Estimates, from a fitted model

Columns: ML-estimated volume per atom [Å³]; ML-estimated coefficient of thermal conductivity [W/(m K)]
PrP$_{2}$Os$_{3}$: 16.23 10
Cu3Pd0.989N0.9Hg0.1 (Pm-3m): 11.92 2.0
BaY$_{2}$MnO$_{5}$: 14.24 2.1
Er$_{3}$Mn$_{3}$SiN$_{2}$: 15.56 3.4
Ba3Lu2Ni5O11: 13.22 3.0
Na$_{3}$CuSnS$_{4}$: 22.2 1.0
Na$_{4}$Pb$_{5}$O$_{12}$ (P$\bar{3}$m1, no. 164): 14.13 3.2
BS$_{0.5}$Se$_{0.5}$: 15.29 52
Sr2LiON1.6S0.4: 16.32 1.8
Na$_{4}$PbC$_{5}$N$_{2}$O$_{5}$: 14.50 1.4
DyMoPd$_{11}$: 15.43 18
Tb$_{3}$SnGaS$_{7}$: 21.9 0.8
Ba$_{13}$Dy$_{8}$Zn$_{4}$Pt$_{4}$S$_{37}$: 24.6 0.8
Tc0.95Ag0.05: 14.49 43
KDyP$_{2}$H$_{4}$Se$_{9}$: 23.4 0.9
As$_{2}$Ba$_{2}$O$_{7}$: 16.70 2.0
SbF$_{5}$ (antimony pentafluoride): 15.06 2.6
SRh$_{3}$ (I4/mmm, no. 139): 14.08 11
Na$_{4}$CoW$_{4}$O$_{15}$: 12.74 2.0
K$_{2}$CH$_{3}$BrO$_{4}$: 14.78 1.0
K$_{2}$Ba$_{3}$Mn$_{2}$As$_{6}$O$_{21}$: 15.01 1.8
SrCo2O4: 11.84 5.1
Sc$_{6}$OsGe$_{12}$: 17.84 10
Ni$_{3}$Rh: 11.71 90